Properties predicted by machine learning for real and hypothetical materials (not calculations)

| formula | symmetry | system | method | remark | result |
|---|---|---|---|---|---|
| TaVCS2 | Pnma | - | ML-PBEsol | - | heat of formation -0.9 eV/atom |
| film of perovskite SrBiO<sub>3</sub>(010) on delafossite CuCrO<sub>2</sub>(1-102) | - | - | ML-r2SCAN+rVV10 with HSE06 band edges | - | E<sub>v</sub>(SrBiO<sub>3</sub>) - E<sub>v</sub>(CuCrO<sub>2</sub>) 0.2 eV |
| Ca4ScInAg2Se8 | P3221 | - | ML-r2SCAN | - | high-frequency relative permittivity 7.3 |
| amorphous Zr<sub>0.85</sub>Zn<sub>0.15</sub> alloy | - | - | ML-r2SCAN | a learned potential made the glass; the modulus is about 15% above a fully relaxed glass's | E-modulus 68 GPa |
| 3C-Ag | - | isolated Hf impurity | ML-r2SCAN | - | impurity solution energy relative to its pure element 0.5 eV |
| MgPdSn<sub>2</sub> | Cmcm | - | ML-r2SCAN | - | predicted E<sub>g</sub> 0.0 eV |
| Ge<sub>2</sub>SiO<sub>6</sub> | Pnnm | - | ML-HSE06 | - | shear modulus of elasticity 172 GPa |
| Au7Al2 | P21/c | (001) surface | ML-r2SCAN | - | E<sub>vac</sub> − E<sub>F</sub> 4.8 eV |
| AlGaAu<sub>6</sub> | Cm | - | ML-r2SCAN | - | Drude plasma energy ħΩ_p 6.2 eV |
| Ca6PtO8 | Fm-3m | Pt and Ca on each other's sites, charge: 0 | ML-r2SCAN | - | energy required to interchange two atoms on nearby lattice sites 3.2 eV |
| Ba<sub>4</sub>SrGa<sub>5</sub> | P4/mmm | - | ML-r2SCAN | - | heat of formation -0.4 eV/atom |
| Mo | Im-3m | dilute Si solute | ML-r2SCAN | - | impurity solution energy relative to its pure element -0.5 eV |
| LiY4Si3 | I4/mcm | (210) surface | ML-RPBE | - | E<sub>ads</sub>(H) from RPBE -0.9 eV |
| La<sub>2</sub>Si<sub>2</sub>O<sub>7</sub> | P-1 | point defect Ne<sub>i</sub>, growth conditions most conducive to defect formation | ML-r2SCAN with HSE06 band edges | further charges may be stable | formation energy ΔE<sub>f</sub> with the Fermi level at the center of the bandgap 1.5 eV |
| amorphous Sb31Nb28La25Sn16 oxide | - | - | ML-r2SCAN+rVV10 | a learned potential made the glass | gravimetric density 5.7 g/cm3 |
| RhSbP | P21/c | N on P's site | ML-HSE06 | further charges may be stable | trap level E<sub>t</sub> − E<sub>v</sub> (0/1-) 0.6 eV |